# Output of a DFT surrogate for possibly hypothetical materials (not calculations)

- Fe$_{5}$Pt$_{6}$Sn (Cmmm): ML-r²SCAN spin polarisation at Fermi level -43 %
- Zn2CuIr7Ru6 (P63mc): ML-r²SCAN rms Fermi velocity 3.63 ×10⁵ m/s